Rough figures, taken from calculations and perturbed at random

Compound; Space group; System; Theory; Result
beta-Ga2O3; C2/m; complex of calcium replacing gallium and hafnium replacing gallium (CaGa–HfGa); approximate hybrid DFT (HSE06); E_bind (positive if bound) for Ca_Ga^- + Hf_Ga^+ -> (Ca_Ga–Hf_Ga)^0 0.32 eV
c-Si; -; complex of a substitutional germanium impurity and the sodium interstitial (Ge_Si–Na_i); approximate hybrid DFT (HSE06); E_bind (positive if bound) for Ge_Si^0 + Na_i^+ -> (Ge_Si–Na_i)^+ -0.01 eV